formula	symmetry	case	theory	remark	result
BaAs2O6	P21/c, No. 14	-	ML-r2SCAN meta-GGA	-	low-frequency dielectric constant 11.0
Al14Ag14P4Se7S27	P-1	-	ML-r2SCAN meta-GGA	-	ε_∞ (r2SCAN) 5.99
Rb2UTe2Se	P-1	(01-1) surface	ML-r2SCAN meta-GGA	-	VBM depth below vacuum 3.52 eV
junction between InAlP (81.25% In) and AlGaAs (87.5% Al), (001) orientation, at the in-plane lattice constant of InP	-	-	ML-HSE06 with spin–orbit coupling	this method failed a lab check	valence band offset ΔE_v (positive if lower in Al0.875Ga0.125As) -0.19 eV
rhombohedral CuGaO2(01-12)/trigonal La2O3(0001) interface	-	-	ML-r2SCAN+rVV10 with HSE06 band edges	-	valence band offset ΔE_v (positive if lower in La2O3) 1.39 eV
Hf2Sc3Ge5	C2/m, No. 12	-	ML-r2SCAN meta-GGA	-	enthalpy of formation -0.77 eV per atom
Ru6Hf5Sb (101) surface	Immm, No. 71	-	an ML model of the study of adsorption in HSE06 (starting from r2SCAN's structures)	-	HSE06 ΔE_ads(H) -1.05 eV
Hf2O3F2	C2, No. 5	-	ML-r2SCAN meta-GGA	-	estimated E_g 5.26 eV
Ba8Cu6N7	C2/c	-	ML-r2SCAN meta-GGA	-	shear elastic modulus 20.9 GPa
PuRuB2	Pnma	-	ML-r2SCAN meta-GGA	-	incompressibility 197 GPa
CaBaSi	Pnma, No. 62	Cu_i	an ML model of the study of a defect (r2SCAN, against HSE06's band edges)	further charges may be stable	defect formation energy for a midgap Fermi level, minimized over the allowed atomic chemical potentials 0.77 eV
PbBOF3	P21/c	-	ML-HSE06 hybrid DFT	-	estimated E_g 6.24 eV
Ba2GaAsO6	Fm-3m	-	ML-r2SCAN meta-GGA	-	ε_∞ 4.95
Au3W3Nb2TaS18	P21/m, No. 11	-	ML-r2SCAN meta-GGA	-	shear elastic modulus 13.8 GPa
junction between BaTi0.5Ge0.5O3 and La0.5Bi0.5Ga0.25Sc0.75O3, (001) orientation, at the in-plane lattice constant of PbSnO3	-	-	an ML model of a dielectric-dependent hybrid with spin–orbit coupling	this method failed a lab check	conduction band offset ΔE_c (positive if lower in BaTi0.5Ge0.5O3) 0.52 eV
amorphous As18Ge18Te64	-	-	an ML model of a learned potential	-	dens. 5.28 g/cm3
solid solution of iridium in molybdenum at a temperature of 900 K	-	-	ML-r2SCAN meta-GGA	-	ΔG_seg at grain boundaries -1.23 eV
cubic TiTc(100)/cubic RuSi(100) interface	-	-	ML-r2SCAN+rVV10 with HSE06 band edges	this method failed a lab check	n-type SBH 0.40 eV
HfSiO4 covered by Ag3Co	-	-	ML-r2SCAN meta-GGA	a learned potential made the glass; this method failed a lab check	eWF 4.25 eV
TiAl2 on Ga2AsSb(110)	-	-	ML-r2SCAN meta-GGA	-	specific interfacial energy 1.01 J/m2
ZnMn2Au	P4/mmm, No. 123	neutral v_Au, Au-rich conditions	ML-r2SCAN meta-GGA	-	ΔE_f 1.72 eV
Mg3Ir(GeN)3	P63/m	-	ML-r2SCAN meta-GGA	-	isotropic average of the lattice thermal conductivity tensor at room temperature without isotopic disorder (phonon Boltzmann equation, r2SCAN meta-GGA) 5.4 W m⁻¹ K⁻¹
c-BN(001) with a VB overlayer	-	-	ML-r2SCAN meta-GGA	-	specific interfacial energy 4.65 J/m2
C12H14N4O4Zn	C2/c, No. 15	-	ML-r2SCAN+rVV10	-	effective mass of a hole (m*_h) 8.8 m0